Estimates, from a fitted model

For each compound: ML-estimated band gap [electron volts]; ML-estimated ΔH_f [eV atom⁻¹]; ML-estimated bulk modulus [GPa]; ML-estimated high-frequency dielectric constant; ML-estimated heat conductivity [W m⁻¹ K⁻¹]
Ga0.93Fe0.07As: 1.25 -0.37 73 11.5 9.5
SbSc(BO3)2: 4.14 -2.64 119 3.84 4.58
SrAg2GeSe4: 1.38 -0.77 40.6 7.3 0.51
NaGaSnS4: 2.78 -0.87 22.8 4.56 1.63
Hg4S2I3Br: 2.22 -0.39 20.2 5.7 0.266
KHgSb0.9V0.1S3 (space group No. 15): 1.99 -0.63 22.5 6.0 0.53
BeGeP1.4As0.6: 1.67 -0.31 87 9.6 25.7
SbSn2Se0.4S1.6I3: 1.55 -0.40 20.4 8.7 0.471
H2KYI6: 3.48 -1.08 10.0 3.70 0.64
Ba2CoSO6 (space group No. 225): 3.16 -2.40 86 3.37 2.30
Zn2TeWO7: 4.13 -1.77 53 3.72 1.30
CdBr1.98Cl0.02: 4.73 -1.10 21.7 3.83 1.39
CuAl0.51Fe0.49Te2: 1.14 -0.29 48.7 9.9 3.79
Bi2O9PbTa2 (space group No. 36): 3.41 -2.20 91 6.0 1.15
Eu5Sr3O12F (space group No. 176): 3.14 -3.25 118 4.14 2.44
Dy4P3S4: 1.43 -1.87 93 9.8 2.48